Estimates, from a fitted model

# ML-estimated band gap E_g [eV]; ML-estimated thermal conductivity [W/(m K)]; ML-estimated melting point [K]
KLa0.99Nd0.01GeS4, 3.36 1.15 1289
RbV1.9As0.1I3O13, 2.22 1.10 766
LaIn0.1B0.9S3, 2.75 1.37 1410
Li3AlO3, 7.19 5.9 1558
CuLa2ZnO5, 1.98 3.00 1897
K3SrCu7Te6 (C2/m), 1.33 0.61 1139
Li1.95Ni0.05MgGe, 0.83 2.35 1118
CsNb3Se2O12, 3.48 1.57 1203
Cs3AsSe4, 2.13 0.61 873
EuHgSnWO7, 2.52 1.71 1429
CdSiCu2Se4, 1.93 1.38 1204
SrAg2GeSe4, 1.38 0.51 1119
Ni2OS, 1.10 10.3 1576
Cu1.089Ag0.011Pt0.83Pd0.14Bi0.97S2.96, 0.83 1.15 1046
ZrS1.8Te0.2, 1.05 3.58 1618
LiB2.76Fe0.24, 1.23 21.5 1883
LiPdS2, 1.06 5.3 1066
H11NCl8, 6.75 1.00 278
Mg2P2Sr, 2.09 6.9 1838
Rb2FeTe2, 1.58 0.98 1017
Rb2ZnGe3Te8, 1.08 0.64 799
Na0.32Bi1.7La0.3S3, 1.02 0.62 1149
Ta4H2O11, 4.03 3.43 1667
NaLiZnSe2, 2.66 1.70 1198
CsSmZrSe4, 1.47 0.80 1532
S1.37MoO0.63, 1.75 23.3 1471
Ba4H4As, 1.92 1.38 1116
Gd2VCoO6, 1.02 2.58 1906
ZnH10B4S2, 4.99 2.67 457
Cs3Tb2I9 (P-3m1), 3.57 0.400 1032
BiGeTe3, 0.15 0.71 840
ordered ScGaSe1.5S1.5, 2.03 2.57 1330